ML estimates for real and hypothetical materials (not calculations):

Hf₇TeO₁₆ (C2)
functional: ML-DFT (r2SCAN)
bulk modulus: 188 GPa

SmY₂Sb₃O₁₂ (I4/m)
functional: ML-DFT (r2SCAN)
bulk modulus: 164 GPa

AcTa₂Al₆SnHg₂ (P2/m)
functional: ML-DFT (r2SCAN)
bulk modulus: 94 GPa

NiGaO3 (P-42m)
functional: ML-r²SCAN+U
bulk modulus: 208 GPa

Sr₅CaSb₄ (C2/m)
functional: ML-r²SCAN+rVV10
bulk modulus: 30.7 GPa

CuPtF₆ (P1̄)
functional: ML-r²SCAN+U
bulk modulus: 45.3 GPa

(NO)F·3HF (Cc)
functional: ML-r²SCAN+rVV10
bulk modulus: 18.4 GPa

Mg₅NiPd₄ (P4/mmm)
functional: ML-DFT (r2SCAN)
bulk modulus: 101 GPa

C₇H₁₂Cl₃NO₄S (P1̄)
functional: ML-r²SCAN+rVV10
bulk modulus: 13.2 GPa

BaCo₂Ge₂ (I4/mmm)
functional: ML-DFT (r2SCAN)
bulk modulus: 58 GPa

Ba₂PdAl₃Ge₄ (P4̄m2)
functional: ML-DFT (r2SCAN)
bulk modulus: 64 GPa

CuPd₃Co₈Ga₄ (R3̄m)
functional: ML-DFT (r2SCAN)
bulk modulus: 176 GPa

Ni₃₁ZnC₁₆ (I4̄3m)
functional: ML-DFT (r2SCAN)
bulk modulus: 251 GPa

Mg₈ZnSb₃Au₁₂ (R3m)
functional: ML-DFT (r2SCAN)
bulk modulus: 90 GPa

Nd3Nb2Ga4Ge6Au8 (I-4m2)
functional: ML-DFT (r2SCAN)
bulk modulus: 105 GPa

CaLa₄Al (P4/mmm)
functional: ML-DFT (r2SCAN)
bulk modulus: 27.0 GPa